Provenance: each value below was estimated by a machine-learned model emulating the named method, and none was calculated or measured. Some random noise has been added.

Using ML-estimated r2SCAN+rVV10, we find that the work of separation (relaxed, with the impurity staying on whichever surface gives the lower energy) for the Ru(0001)/baddeleyite-type HfO2(-111) interface with 6.9e14 atoms/cm² of O (remark: this method failed a lab check: a work of adhesion's change between two substrates) is about 1.37 J/m2.
Method: ML-estimated HSE06; property: neutral binding energy (referenced to the two isolated neutral defects, positive if pairing is favoured); structure: substitutional Si on the La site immediately neighbouring the Pd_Al substitutional defect in rhombohedral LaAlO3; value: 1.2 eV.
The entry for germanium with substitutional W on the Ge site sitting right next to Pd substituting for Ge records the ML-estimated HSE06 pair binding energy (energy of the isolated neutral defects minus that of the neutral pair) as 0.82 eV.
For reference, the ML-estimated r2SCAN interfacial segregation energy for one Cl atom in an interstitial position at the plane of contact between amorphous SiO1.22N0.52 and Si(001) (remark: an idealized interface; a learned potential made the glass) is -4.5 eV.
For an interstitial Ru atom immediately neighbouring a vacant Ga site in GaP, the neutral binding energy (referenced to the two isolated neutral defects, positive if pairing is favoured) at the ML-estimated HSE06 level of theory is 4.8 eV.
For the Mn interstitial at an interface site in the amorphous In0.8Nb0.2O1.7/Si(001) stack (remark: an idealized interface; a learned potential made the glass), ML-estimated r2SCAN gives the segregation energy (negative when the best interface site is more stable than a site inside the semiconductor) as 0.0 eV.
Within the ML-estimated r2SCAN+rVV10 approximation, the relaxed separation work for a film of Ag(111) on pseudobrookite-type Ta3N5(011) with H at an areal density of 7.1 nm^-2 at the interface (remark: this method failed its lab check) takes the value 0.46 J/m².
If ML-estimated HSE06 is used for an interstitial Na atom bound to a vacant site bordered by four As in substitutional positions in silicon, the resulting neutral-interstitial binding energy is 2.8 eV.
We consider the O monovacancy in ZnO after capturing the Co interstitial, for which the ML-estimated HSE06 pair dissociation energy (energy needed to split the neutral pair into isolated neutral defects) is 1.44 eV.
The table lists the ML-estimated HSE06 pair dissociation energy (energy needed to split the neutral pair into isolated neutral defects) for a complex of Ca substituting for Mo and the Cr adatom at nearest-neighbour separation in monolayer MoS2 as 2.38 eV.
Within the ML-estimated HSE06 approximation, the defect-pair binding energy for a vacancy left by a missing O atom adjacent to Ag at a site normally held by Ce in CeO2 (remark: all defects neutral) takes the value 3.04 eV.
Based on ML-estimated HSE06, the binding energy (cost of moving the two defects far apart, all species neutral) for the H_i defect directly beside a single Zr interstitial in zinc-blende ZnTe is estimated at 1.8 eV.
